Estimates from a network trained on simulations for known or invented materials (not first-principles results)

| Compound | Space group | Case | Functional | Remark | Result |
|---|---|---|---|---|---|
| amorphous SbTeSe (atomic ratio Sb:Te:Se = 47:30:23) | - | - | ML-r2SCAN with HSE06's shift | a learned potential made the glass; this method failed a lab check | predicted Tauc band gap 0.70 eV |
| ZnAl2S4 | Fd-3m | Fe on Zn's site | ML-HSE06 | further charges may be stable | E(-/0) - E_VBM 2.85 eV |